# Output of a DFT surrogate

Task: estimate the ML-r²SCAN result for Ca<sub>3</sub>Lu/amorphous HfO<sub>2</sub> (remark: a learned potential made the glass).
Answer: W<sub>sep</sub> (unrelaxed) 3.21 J/m^2

Task: estimate the ML-r²SCAN result for CoPt/amorphous HfO<sub>2</sub> (remark: a learned potential made the glass).
Answer: W<sub>sep</sub> (unrelaxed) 1.79 J/m^2

Task: estimate the ML-r²SCAN result for Tc<sub>3</sub>Tl/amorphous HfO<sub>2</sub> (remark: a learned potential made the glass).
Answer: W<sub>sep</sub> (unrelaxed) 0.70 J/m^2

Task: estimate the ML-r²SCAN result for crystalline Ta<sub>3</sub>ZrC<sub>4</sub>/amorphous HfO<sub>2</sub>, with 7 interfacial O atoms per nm² (remark: a learned potential made the glass).
Answer: W<sub>sep</sub> (unrelaxed) 2.52 J/m^2

Task: estimate the ML-r²SCAN result for Tc<sub>3</sub>Pt/amorphous HfSiO<sub>4</sub>, with 2 interfacial O atoms per nm² (remark: a learned potential made the glass).
Answer: W<sub>sep</sub> (unrelaxed) 1.38 J/m^2

Q: What does ML-r²SCAN give for Pb<sub>3</sub>Sn/amorphous HfO<sub>2</sub> (remark: a learned potential made the glass)?
A: The W<sub>sep</sub> (unrelaxed) is 0.28 J/m^2.

Task: estimate the ML-r²SCAN result for crystalline Lu/amorphous Al<sub>2</sub>O<sub>3</sub> (remark: a learned potential made the glass).
Answer: W<sub>sep</sub> (unrelaxed) 4.83 J/m^2

Q: What does ML-r²SCAN give for ReRh on amorphous Al2O3 with 7 O/nm² between them (remark: a learned potential made the glass)?
A: The W<sub>sep</sub> (unrelaxed) is 1.64 J/m^2.